Output of a DFT surrogate for possibly hypothetical materials (not calculations)

ML-r2SCAN with HSE06 band edges predicts that a selenium-on-phosphorus substitution (SeP) in Ba2Cd3Sn4P6 (space group R32) (remark: further charges may be stable) has a transition level ε(−/0) measured from the VBM of 0.94 eV. ML-r2SCAN+rVV10 predicts that glassy Si0.57Al0.23Mg0.2O1.685 (remark: a learned potential made the glass) has a mass density (ρ) of 2.59 g cm⁻³. ML-r2SCAN+D3 predicts that amorphous As39Si26Se35 (remark: a learned potential made the glass) has a formation energy E_f of -0.13 eV/atom. ML-r2SCAN+rVV10 with HSE06 band edges gives a copper interstitial (Cu(i)) in Ag2Ga2Te3Se (space group C2) (in the growth that favours it most) (remark: further charges may be stable) a formation energy for EF in the middle of the band gap of 1.17 eV. ML-DFT-r2SCAN gives an AlNb/a-HfO2 gate stack (remark: a learned potential made the glass) an unrelaxed interfacial separation energy per unit area of 2.15 J/m^2. ML-r2SCAN+rVV10 predicts that Tl2FeSnSbS4 (space group P312) has a predicted band gap of 0.51 eV. ML-r2SCAN+rVV10 gives Rb2TeS (space group R3m) an enthalpy of formation of -1.03 eV/atom. an ML model of a dielectric-dependent hybrid+SOC predicts that the sodium antimonate/Sr0.5Pb0.5HfO3 heterojunction, (001) orientation, at the in-plane lattice constant of Ba0.5Sr0.5Hf0.75Sn0.25O3 (remark: this method failed a lab check) has a conduction band discontinuity ΔEc (positive if higher in Sr0.5Pb0.5HfO3) of 2.98 eV. ML-DFT-HSE06 predicts that Pr2SiN3 (space group Cmce) (remark: 4f levels left out) has a predicted band gap of 0.00 eV. ML-r2SCAN+rVV10 gives CsHgI3 (space group I-4) an electron band mass of 0.40 mₑ. ML-r2SCAN+rVV10 gives tetragonal zinc gallium telluride (001) with a trigonal magnesium iodide (01-11) overlayer, lattice match 2 (remark: this method failed a lab check) a separation work of 0.42 J/m^2. ML-DFT-r2SCAN gives Tm2Al3Si2 (space group C2/m) a bulk modulus of 95 GPa. ML-DFT-r2SCAN predicts that K2GeF6 (space group P4_2/mnm) (remark: without LO-TO splitting) has a highest optical phonon frequency at Γ of 638 1/cm. ML-DFT-r2SCAN gives a neutral scandium-site vacancy (VSc) in Sc2PbC (space group R-3m) (Sc-rich) an E_f of 4.54 eV. ML-r2SCAN+rVV10 predicts that Zr4P3S (space group R-3m) (remark: without LO-TO splitting) has a highest optical phonon frequency at Γ of 381 1/cm. ML-r2SCAN with HSE06 band edges predicts that a lithium-on-zinc substitution (LiZn) in ZnAl10O16 (space group R3m) (in the growth that favours it most) (remark: further charges may be stable) has a formation energy for EF in the middle of the band gap of -0.07 eV. ML-r2SCAN+rVV10 predicts that Zn3TeO6 (space group R3) has an elastic shear modulus of 54 GPa. ML-r2SCAN+rVV10 predicts that glassy Zr0.74Al0.19Ta0.07O1.94 (remark: a learned potential made the glass) has a ΔEf of -3.54 eV/atom. ML-DFT-r2SCAN gives KFeBP2O8(OH) (space group P2_1/c) (remark: without LO-TO splitting) a highest optical phonon frequency at Γ of 3242 1/cm. an ML model of the study of a defect (r2SCAN, against HSE06's band edges, with one trapped carrier's self-interaction removed) predicts that a cadmium interstitial (Cd(i)) in Zn2HfO4 (space group C2/m) (remark: further charges may be stable) has a defect formation energy (DFE) with EF at the center of the band gap, under defect-favoring growth conditions of 0.71 eV. ML-r2SCAN with HSE06 band edges gives a manganese-on-indium substitution (MnIn) in Ag2ZnIn2S5 (space group Cm) (remark: further charges may be stable) a transition level ε(−/0) measured from the VBM of 0.41 eV. ML-DFT-r2SCAN predicts that Sc5Ir4Sn (space group P4/mmm) has an enthalpy of formation of -1.01 eV/atom. ML-r2SCAN+rVV10 with HSE06 band edges predicts that orthorhombic CaPtO3(010) on a cubic zinc thioaluminate (100) substrate has a valence band discontinuity ΔEv (positive if higher in CaPtO3) of 0.41 eV. ML-DFT-HSE06 predicts that Y5GaSeS3 (space group P4/mmm) has a predicted band gap of 0.00 eV.